Co (I-43m, No. 217), dilute Sn solute by ML-r2SCAN meta-GGA → solution enthalpy referenced to the pure solute element 0.6 eV
orthorhombic Sr3As4(010) with an orthorhombic platinum silicide (011) overlayer by ML-r²SCAN+rVV10 (remark: this method failed a lab check) → separation work 1.3 J/m²
Y4Cu2In5 (P2/m, No. 10), (10-2) facet by ML-r2SCAN meta-GGA → electron work function 3.8 eV
Zr4In2WS6 (I-42d, No. 122) by ML-r2SCAN meta-GGA → bulk elastic modulus 83 GPa
AgF3 (C2/c) by ML-QSGW → predicted band gap 3.7 eV
ScNi2Ga/3C-SiC(110) stack by ML-r2SCAN meta-GGA → areal energy density of the interface 1.6 J/m²
SrCuAs (P63/mmc), S on As's site by ML-HSE06 hybrid DFT (remark: further charges may be stable) → E(+1/0) - E_VBM 0.5 eV
TmCuTe2 (Cc) by ML-r²SCAN+rVV10 → effective mass of electrons 0.5 m_e